Machine-learning estimates, not calculations

According to estimated r²SCAN+rVV10, Sn (101) on top of K$_2$S (110) (remark: this method failed a lab check: work of separation) has an ideal work of separation of 0.7 J/m². According to estimated r²SCAN+rVV10, TaSi$_2$ (10$\bar{1}$1) on top of Rh$_2$P (111) has an ideal work of separation of 3.1 J/m². According to estimated r²SCAN+rVV10, YB$_2$ (11$\bar{2}$0) on top of ScAl$_3$ (111) has an ideal work of separation of 2.5 J/m². At the estimated r²SCAN+rVV10 level, β-Co (110) on top of Ag (110) shows an ideal work of separation of 2.4 J/m². At the estimated r²SCAN+rVV10 level, Rh (110) on top of Rb$_2$Se (110) (remark: this method failed a lab check: work of separation) shows an ideal work of separation of 1.2 J/m². At the estimated r²SCAN+rVV10 level, Pd (111) on top of Ni$_2$Ge (100) shows an ideal work of separation of 3.4 J/m². At the estimated r²SCAN+rVV10 level, Pd (111) on top of BiO$_2$ (100) (remark: this method failed a lab check: work of separation) shows an ideal work of separation of 1 J/m². At the estimated r²SCAN+rVV10 level, Cmc21 Sr2Nb2O7(010) on I-42d CuGaS2(110) shows an ideal work of separation of 0.3 J/m². According to estimated r²SCAN+rVV10, Ta (110) on top of TaTe$_4$ (100) has an ideal work of separation of 2.1 J/m². According to estimated r²SCAN+rVV10, Cu (100) on top of NiB (111) has an ideal work of separation of 3.5 J/m². According to estimated r²SCAN+rVV10, Pt (100) on top of Ru$_2$Si (100) has an ideal work of separation of 4.5 J/m². At the estimated r²SCAN+rVV10 level, Pt (111) on top of PtCoO$_2$ (01$\bar{1}$2) shows an ideal work of separation of 2.4 J/m². According to estimated r²SCAN+rVV10, Pt (111) on top of K (100) has an ideal work of separation of 1.8 J/m². According to estimated r²SCAN+rVV10, Zr$_5$Al$_3$C (10$\bar{1}$0) on top of AlInN$_2$ (010) [wurtzite (10-10)] (remark: this method failed a lab check: work of separation) has an ideal work of separation of 2.5 J/m². According to estimated r²SCAN+rVV10, NbAs$_2$ (001) on top of Sc$_2$C (01$\bar{1}$1) has an ideal work of separation of 2.9 J/m². At the estimated r²SCAN+rVV10 level, P63/mmc TlInS2(0001) on Pnma YF3(101) shows an ideal work of separation of 0.3 J/m².